At the ML-DFT-r2SCAN level, MgAuBi (#216) shows a mean linear thermal expansion at 300 K of 15.8 ppm/K.
According to ML-r²SCAN+rVV10 with HSE06 band edges, monoclinic Ag2ZnSiO4 (010) on top of cubic Mg3P2 (110) has a valence offset (film less substrate) of -1.20 eV.